Mg dissolved in Ir at 800 K by ML-r2SCAN → ΔG_seg at grain boundaries -0.39 eV